{"compound": "FH10O5PZr4", "space_group": "P-1, No. 2", "method": "ML-r²SCAN+rVV10", "density of states effective mass for electrons [m_e]": 4.6}
{"compound": "Nb5Ru6In intermetallic", "space_group": "P2/m, No. 10", "method": "ML-r2SCAN meta-GGA", "unscreened Drude ħω_p [eV]": 3.24}
{"compound": "ordered TiNi2Ga0.75Al0.25", "space_group": "Pmn2_1, No. 31", "method": "ML-r2SCAN meta-GGA", "elastic modulus [GPa]": 163}
{"compound": "yttrium vanadium oxide Y2VO", "space_group": "R-3m, No. 166", "method": "ML-r2SCAN meta-GGA", "largest atomic magnetic moment [Bohr magnetons]": 2.41}
{"compound": "Ca3Pd2Zn3Ge", "space_group": "P-62m", "method": "ML-r2SCAN meta-GGA", "reflectance at 633 nm [%]": 60.0}
{"compound": "sodium strontium aluminum hydride NaSrAlH6", "space_group": "F-43m, No. 216", "method": "ML-r2SCAN meta-GGA", "estimated smallest direct band-gap energy Eg,dir [eV]": 3.45}
{"compound": "samarium manganese titanium telluride Sm2MnTiTe6", "space_group": "P2_1/c, No. 14", "method": "ML-r²SCAN+U", "elastic stiffness C11 [GPa]": 79}
{"compound": "FRb3S", "space_group": "C2/m, No. 12", "method": "ML-r²SCAN+SOC", "k-linear conduction-band spin-splitting coefficient [eV Å]": 0.0000}
{"compound": "a-B0.713N0.287:H (13 at.% H, mass density 1.816 g cm⁻³)", "method": "ML-r²SCAN with HSE06's shift", "remark": "a learned potential made the glass; this method failed a lab check", "index of refraction at 633 nm": 2.379}
{"compound": "P-3m1 PtTe2 (0001) with a Fm-3m ZrN (100) overlayer", "method": "ML-r²SCAN+rVV10", "ΔΦ (film relative to the substrate) [eV]": -2.42}
{"compound": "bismuth fluoride BiF4", "space_group": "I4/mmm, No. 139", "method": "ML-r²SCAN+SOC", "hole-band spin splitting [meV]": 0.00}
{"compound": "CdMnO8P2", "space_group": "I-4m2, No. 119", "method": "ML-r²SCAN+U shifted to the HSE06 gap", "static electronic birefringence": 0.190}
{"compound": "In2H25C23N9", "space_group": "P4_2nm, No. 102", "method": "ML-r²SCAN+rVV10", "estimated V(∂Eg^dir/∂V) [eV]": 1.88}
{"compound": "magnesium vanadium nickel oxide MgV4Ni3O12", "space_group": "P-3c1, No. 165", "method": "ML-r²SCAN+U and HSE06", "highest infrared-active longitudinal optical mode frequency [1/cm]": 780}
{"compound": "Mg2B2Se5", "space_group": "P-3m1", "method": "ML-r²SCAN+rVV10", "vl [km s⁻¹]": 4.15}
{"compound": "GdHo3Bi4Pt4 intermetallic", "space_group": "Cmmm, No. 65", "method": "ML-r2SCAN meta-GGA", "total solar absorptance of an opaque surface [%]": 48.5}
{"compound": "C24H24O18Yb2", "space_group": "P-1, No. 2", "method": "ML-r²SCAN+rVV10", "estimated V(∂Eg^dir/∂V) [eV]": -0.62}
{"compound": "AsGaS2Se2", "space_group": "C2, No. 5", "method": "ML-r²SCAN+rVV10", "estimated V(∂Eg^dir/∂V) [eV]": 2.07}
{"compound": "CsP2S7Sc", "space_group": "C2, No. 5", "method": "ML-r²SCAN+rVV10", "ΔE(VB1–VB2) [eV]": 0.139}
{"compound": "potassium yttrium bismuth telluride K2YBiTe4", "space_group": "P2/m, No. 10", "method": "ML-r²SCAN shifted to the HSE06 gap+SOC", "direct contribution to the absorption coefficient at 589 nm [per μm]": 17.1}
{"compound": "BaMgIrAl2 intermetallic", "space_group": "P4/mmm, No. 123", "method": "ML-r2SCAN meta-GGA", "total solar absorptance of an opaque surface [%]": 59.1}
{"compound": "In2MgSe2Te2", "space_group": "R-3m, No. 166", "method": "ML-r²SCAN and r²SCAN+rVV10", "αe [Å³ per formula unit]": 34.9}
{"compound": "CsCuCl3", "space_group": "P6122", "method": "ML-r²SCAN+rVV10", "energy separation to the next conduction band of the same spin [eV]": 0.00}
{"compound": "Cl6PoRb2", "space_group": "Fm-3m, No. 225", "method": "ML-r²SCAN and r²SCAN+rVV10", "reflectivity below the band gap": 0.080}